Estimated by a model fitted to DFT

4H-SiC (P63mc), complex of Cl on the C site and Mg in place of one C atom / estimated HSE06 / binding energy (positive if they attract) (Cl_C(+1) + Mg_C(-2) → Cl_C–Mg_C(-1)): 1.59 eV
ceria (CeO2) (Fm-3m), Ba on Ce's site next to interstitial Li / ML-predicted HSE06 (remark: shallow levels aren't counted) / energy of the +1/-1 transition above the valence band top: 0.9 eV